Surrogate-model predictions for real and hypothetical materials (not calculations)

Q: What does ML-DFT-r2SCAN give for amorphous SiO2/HfO2 with an oxide layer of Hg, at 3.6×10¹⁴ cations/cm² (remark: a learned potential made the glass; this method failed a lab check; the HfO2 is largely crystalline)?
A: The Vth change is -0.66 V.